Estimates, from a fitted model

For each compound: ML-estimated melting point [K]; ML-estimated volume per atom [Å³ per atom]; ML-estimated highest phonon frequency ω_max [cm⁻¹]; ML-estimated formation enthalpy [eV atom⁻¹]; ML-estimated thermal conductivity [W/m·K]
PrNi4Cu 1472, 14.22, 290, -0.26, 30
CBr3 274, 28.8, 920, 0.00, 1.5
Ho2Te3 1831, 32.6, 160, -1.56, 1.4
La6O12W (space group R-3) 2291, 15.78, 740, -3.52, 2.3
KCoH3Cl3Br3 459, 22.1, 1600, -1.00, 0.9
RbZr2Sb3O12 1855, 15.76, 910, -2.38, 4.0
Co2Pt 1757, 12.58, 240, -0.10, 80
KScBr4 817, 33.0, 260, -1.99, 1.0
Cs3La2I9 953, 47.2, 130, -1.77, 0.42
PrP4 1397, 21.1, 470, -0.78, 3.2
CuSi 940, 14.02, 380, -0.04, 46
Rb4NaTi2Br13 751, 32.6, 270, -1.72, 0.45
ZrNi2Mg5 1065, 18.55, 310, -0.21, 22
Ca3Sn2 1441, 31.0, 220, -0.70, 1.6
In2MoP4 1204, 21.0, 450, -0.28, 5.1
NdGaS3 1399, 21.4, 380, -1.67, 1.3